Machine-learning estimates for possibly hypothetical materials

When the ZnTe/Ga0.625In0.375Sb heterojunction, coherently strained to (001)-oriented InAs is calculated with ML-HSE06+SOC (remark: this method failed a lab check), the valence-band offset (ZnTe minus In0.375Ga0.625Sb) is -0.87 eV.
We ran ML-r2SCAN on a (111)-oriented surface of HgIn3S (Pnma, No. 62) and found that its work function φ is 3.95 eV.
We ran ML-r2SCAN+rVV10 on K(110)/rutile-type TiO2(100) (remark: this method failed a lab check) and found that its reversible work per unit area to separate the interface into two free surfaces is 0.93 J/m^2.
We ran ML-r2SCAN on a (110)-oriented surface of CdAgSCl (P4/mmm, No. 123) and found that its valence band maximum below the vacuum level is 5.33 eV.